Estimates for ideal, clean interfaces

## Mo(110)/ReO$_3$(110) stack
surrogate r2SCAN+rVV10 results
remark: this method has passed no lab check, and failed one on pairs that react
interfacial cleavage energy: 2.5 J/m^2

## KZnF$_3$(100) (Pm$\bar{3}$m)/SrZrO$_3$(101) (Pnma) interface
surrogate r2SCAN+rVV10 results
work of separation (WoS): 2.3 J/m^2

## Cu$_3$Al(100) (Pmmn)/TbHg(110) (Pm$\bar{3}$m) interface
surrogate r2SCAN+rVV10 results
work of separation (WoS): 2.4 J/m^2

## InOF(100) (Fddd)/ZnSiAs$_2$(110) (I$\bar{4}$2d) interface
surrogate r2SCAN+rVV10 results
work of separation (WoS): 1.2 J/m^2

## HoTl(111) (Pm$\bar{3}$m)/Cu$_3$Al(100) (Pmmn) interface
surrogate r2SCAN+rVV10 results
work of separation (WoS): 2.3 J/m^2

## CsPbCl$_3$(100) (Pm$\bar{3}$m)/ZnS(100) (F$\bar{4}$3m) interface
surrogate r2SCAN+rVV10 results
work of separation (WoS): 0.7 J/m^2

## Ti$_2$GaN(0001) (P6$_3$/mmc)/GaP(100) (F$\bar{4}$3m) interface
surrogate r2SCAN+rVV10 results
remark: this method failed a lab check: work of separation
work of separation (WoS): 3.5 J/m^2

## CuAu(001) (P4/mmm)/Au(110) (Fm$\bar{3}$m) interface
surrogate r2SCAN+rVV10 results
work of separation (WoS): 3.3 J/m^2

## YGa$_2$(10$\bar{1}$1) (P6/mmm)/PrScO$_3$(001) (Pnma) interface
surrogate r2SCAN+rVV10 results
remark: this method failed a lab check: work of separation
work of separation (WoS): 1.5 J/m^2

## I-43m Pd16S7(110) on P63/mmc Zr(10-11)
surrogate r2SCAN+rVV10 results
work of separation (WoS): 4.4 J/m^2

## P63/mmc Zr(0001) on Pm-3m Ti3AlC(100)
surrogate r2SCAN+rVV10 results
work of separation (WoS): 3.6 J/m^2

## InAs(100) (F$\bar{4}$3m)/Sr$_3$Ti$_2$O$_7$(001) (I4/mmm) interface
surrogate r2SCAN+rVV10 results
work of separation (WoS): 0.6 J/m^2

## FePt(100) (P4/mmm)/Sr$_2$Sn(001) (Pnma) interface
surrogate r2SCAN+rVV10 results
remark: this method failed a lab check: work of separation
work of separation (WoS): 2.3 J/m^2

## Im-3m Mo(111) on Cmcm BaZnOS(001)
surrogate r2SCAN+rVV10 results
remark: this method failed a lab check: work of separation
work of separation (WoS): 1.2 J/m^2

## Fm-3m La(100) on Fm-3m CoSi2(111)
surrogate r2SCAN+rVV10 results
work of separation (WoS): 3.2 J/m^2

## FeNi$_3$(100) (Pm$\bar{3}$m)/CaHBr(001) (P4/nmm) interface
surrogate r2SCAN+rVV10 results
remark: this method failed a lab check: work of separation
work of separation (WoS): 0.3 J/m^2

## R-3m BaNiF6(11-20) on P-62m CaAgP(0001)
surrogate r2SCAN+rVV10 results
work of separation (WoS): 2.1 J/m^2

## Co$_2$MnSi(110) (Fm$\bar{3}$m)/LaOF(101) (P4/nmm) interface
surrogate r2SCAN+rVV10 results
remark: this method failed a lab check: work of separation
work of separation (WoS): 0.9 J/m^2

## Pm-3m LuMg(100) on Fm-3m ZrN(100)
surrogate r2SCAN+rVV10 results
work of separation (WoS): 2.3 J/m^2

## Al(111) on W5Si3(101) (W5Si3 structure)
surrogate r2SCAN+rVV10 results
remark: this method has passed no lab check, and failed one on pairs that react
interfacial cleavage energy: 3.3 J/m^2

## ZnSe(110) (F$\bar{4}$3m)/ZnIn$_2$Se$_4$(100) (I$\bar{4}$) interface
surrogate r2SCAN+rVV10 results
work of separation (WoS): 0.3 J/m^2

## ZnSe$_2$(100) (Pa$\bar{3}$)/MgSe$_2$(100) (Pa$\bar{3}$) interface
surrogate r2SCAN+rVV10 results
work of separation (WoS): 0.8 J/m^2

## I4/mcm CuAl2(101) on Pm-3m YMg(100)
surrogate r2SCAN+rVV10 results
work of separation (WoS): 2.6 J/m^2

## Ce(001)/Ta$_2$O$_5$(110) stack
surrogate r2SCAN+rVV10 results
remark: this method failed a lab check: a work of adhesion's change between two substrates
interfacial cleavage energy: 2.3 J/m^2